Estimated by a model fitted to DFT

When a film of hexagonal Co(0001) on CrBr3(0001) is calculated with ML-estimated r2SCAN+rVV10 (remark: this method failed a lab check: work of separation), the work of separation is 0.36 J/m^2.
We ran ML-estimated r2SCAN+rVV10 on a film of Hf(0001) on AlP(100) (remark: this method failed a lab check: work of separation) and found that its work of separation is 3.02 J/m^2.
When a film of HfGe2(010) on ZrTe3(001) is calculated with ML-estimated r2SCAN+rVV10, the work of separation is 1.2 J/m^2.
When a film of TaS3(10-1) on NbP(103) is calculated with ML-estimated r2SCAN+rVV10, the work of separation is 0.54 J/m^2.
We ran ML-estimated r2SCAN+rVV10 on Pm-3n W(100) on Pnma HfSi(110) and found that its work of separation is 4.87 J/m^2.
We ran ML-estimated r2SCAN+rVV10 on Ce(001) bonded to RuB2(110) (remark: this method has passed no lab check, and failed one on pairs that react) and found that its work of separation is 3.96 J/m^2.
When I4/mmm Rb2HgO2(110) on Pcca BiGaO3(001) is calculated with ML-estimated r2SCAN+rVV10, the work of separation is 0.63 J/m^2.
When V(110) bonded to W2B(101) is calculated with ML-estimated r2SCAN+rVV10 (remark: this method has passed no lab check, and failed one on pairs that react), the work of separation is 5.65 J/m^2.
When a film of Nb(100) on La2Sn2O7(100) is calculated with ML-estimated r2SCAN+rVV10 (remark: this method failed a lab check: work of separation), the work of separation is 3.04 J/m^2.
When a film of Nb2B3(010) on ScPt(110) is calculated with ML-estimated r2SCAN+rVV10, the work of separation is 3.41 J/m^2.
When Fm-3m YH2(110) on P63/mmc Sr(0001) is calculated with ML-estimated r2SCAN+rVV10, the work of separation is 1.16 J/m^2.
When Fm-3m Co2FeAl(100) on F-43m AlP(110) is calculated with ML-estimated r2SCAN+rVV10 (remark: this method failed a lab check: work of separation), the work of separation is 3.01 J/m^2.
We ran ML-estimated r2SCAN+rVV10 on a film of V3Si(111) on ZnO(0001)B (remark: this method failed a lab check: work of separation) and found that its work of separation is 4.09 J/m^2.
When a film of ZrSiSe(001) on LiF(100) is calculated with ML-estimated r2SCAN+rVV10 (remark: this method failed a lab check: work of separation), the work of separation is 0.27 J/m^2.
We ran ML-estimated r2SCAN+rVV10 on P63/mmc Zr2InN(10-10) on Fd-3m Si(111) (remark: this method failed a lab check: work of separation) and found that its work of separation is 2.23 J/m^2.
We ran ML-estimated r2SCAN+rVV10 on a film of KHoS2(0001) on La2GeI2(0001) and found that its work of separation is 0.22 J/m^2.
We ran ML-estimated r2SCAN+rVV10 on W(110) on InTaO4(010) (wolframite structure) (remark: this method failed a lab check: a work of adhesion's change between two substrates) and found that its work of separation is 2.28 J/m^2.
When a film of Nb3B4(101) on Sb(01-15) is calculated with ML-estimated r2SCAN+rVV10, the work of separation is 2.36 J/m^2.
When Fd-3m ZnAl2S4(110) on Pm-3m BaZrO3(110) is calculated with ML-estimated r2SCAN+rVV10, the work of separation is 1.34 J/m^2.
When C2/m NbSb2(001) on Fm-3m CdO(100) is calculated with ML-estimated r2SCAN+rVV10 (remark: this method failed a lab check: work of separation), the work of separation is 2.15 J/m^2.
When Fm-3m Rh(100) on I-42d CuAlSe2(110) is calculated with ML-estimated r2SCAN+rVV10 (remark: this method failed a lab check: work of separation), the work of separation is 2.48 J/m^2.
When Pnma ZrGe(110) on P63/mmc GaSe(0001) is calculated with ML-estimated r2SCAN+rVV10 (remark: this method failed a lab check: work of separation), the work of separation is 0.49 J/m^2.
When a film of LaCd(111) on SrIn2O4(100) is calculated with ML-estimated r2SCAN+rVV10 (remark: this method failed a lab check: work of separation), the work of separation is 3.14 J/m^2.
We ran ML-estimated r2SCAN+rVV10 on Im-3m Li(110) on P6422 TaSi2(0001) and found that its work of separation is 2.05 J/m^2.
We ran ML-estimated r2SCAN+rVV10 on a film of Mo2C(101) on K3Sb(10-10) (remark: this method failed a lab check: work of separation) and found that its work of separation is 1.19 J/m^2.
We ran ML-estimated r2SCAN+rVV10 on Al(001) bonded to La2SiO5(−101) (remark: this method failed a lab check: a work of adhesion's change between two substrates) and found that its work of separation is 0.94 J/m^2.
When a film of LaPd3(111) on ThP(100) is calculated with ML-estimated r2SCAN+rVV10, the work of separation is 1.82 J/m^2.
We ran ML-estimated r2SCAN+rVV10 on a film of TmTl(110) on InGaAs2(112) [zincblende (110)] (remark: this method failed a lab check: work of separation) and found that its work of separation is 1.51 J/m^2.
We ran ML-estimated r2SCAN+rVV10 on R-3c Al2O3(01-12) on Pnma BaSi2O5(100) and found that its work of separation is 0.73 J/m^2.
When a film of CaAg(001) on AuZn(111) is calculated with ML-estimated r2SCAN+rVV10, the work of separation is 2.26 J/m^2.
When a film of BaNbO3(110) on ZrAl3(001) is calculated with ML-estimated r2SCAN+rVV10, the work of separation is 1.61 J/m^2.
We ran ML-estimated r2SCAN+rVV10 on Ca(111) bonded to Sn-ended Zr2SnC(0001) (remark: this method has passed no lab check, and failed one on pairs that react) and found that its work of separation is 2.4 J/m^2.